1. monoclinic CsNa(SH)2 (Pm): ML-r2SCAN + SOC valence-band spin-splitting coefficient α 0.085 eV Å
2. trigonal Ba6P3Br2Cl (P-3m1): ML-r2SCAN + SOC valence-band spin-splitting coefficient α 0.000 eV Å
3. wakefieldite (yttrium vanadate): ML-r2SCAN + SOC valence-band spin-splitting coefficient α 0.000 eV Å
4. orthorhombic BaSrYTaO6 (Pbcn): ML-r2SCAN + SOC valence-band spin-splitting coefficient α 0.000 eV Å
5. C10H8Tc2O4S (P-1): ML-r2SCAN + SOC valence-band spin-splitting coefficient α 0.000 eV Å
6. tetragonal PdMn(NH3)4O4 (I41/amd): ML-r2SCAN + SOC valence-band spin-splitting coefficient α 0.000 eV Å
7. Li3SiBr7 (P-3m1): ML-r2SCAN + SOC valence-band spin-splitting coefficient α 0.000 eV Å
8. monoclinic Sr3P4O13 (tristrontium tetraphosphate) (C2/c): ML-r2SCAN + SOC valence-band spin-splitting coefficient α 0.000 eV Å
9. Ba6Hf4Nb8SnO35 (P21): ML-r2SCAN + SOC valence-band spin-splitting coefficient α 0.081 eV Å
10. monoclinic Ba2OBrCl (C2/m): ML-r2SCAN + SOC valence-band spin-splitting coefficient α 0.000 eV Å
11. C12H26Cl2N2S2 (P-1): ML-r2SCAN + SOC valence-band spin-splitting coefficient α 0.000 eV Å
12. F17H11BrN6 (Cc): ML-r2SCAN + SOC valence-band spin-splitting coefficient α 0.075 eV Å
13. orthorhombic LiCd2GaS4 (Pmn21): ML-r2SCAN + SOC valence-band spin-splitting coefficient α 0.069 eV Å
14. monoclinic C6H5ClO4S (P21/c): ML-r2SCAN + SOC valence-band spin-splitting coefficient α 0.000 eV Å
15. orthorhombic ScOF (scandium oxide fluoride) (Pbca): ML-r2SCAN + SOC valence-band spin-splitting coefficient α 0.000 eV Å
16. triclinic C30H22Ta4O8 (P-1): ML-r2SCAN + SOC valence-band spin-splitting coefficient α 0.000 eV Å